Estimates, from a fitted model

# ML-estimated fundamental band gap [electron volts]
Mg2Si0.7Ge0.3 (Fm-3m) is 0.75
AlS0.4Se0.6 is 2.38
Al1.86Ga0.14HgSe4 is 2.43
AlHgKTe3 is 1.73
RbZnAs is 1.16
Li2ZnSiTeSe3 is 2.63
Na2CoH4S0.2Se1.8O10 is 3.58
CaEu0.2Sr1.8WO6 is 2.81
Ga0.47S2Cu0.55Ge0.53 is 2.44
Si0.1Ge0.9O2 (P3221) is 5.62
Cs2Te3 is 0.98
CsSn0.94Pd0.06Br3 is 1.71
Na2Hg3I8 (Cm) is 2.58
Ir0.846Ga0.054Sb0.84Se is 0.93
In0.78Ga0.22N is 1.27
Ag2.22Ba6Sn4.78S16 is 2.02
Rb3GdSi2O7 (P63/mcm) is 5.54
HgCr6Se8 is 0.76
Zn3As12H2O22 is 4.01
RbBiS6 is 1.74
Hf2SN2 is 3.14
Cd3Ga2As4 is 0.73
Cs0.4Rb3.6B3Pd3S12 is 1.99
MgTeAs2 is 1.01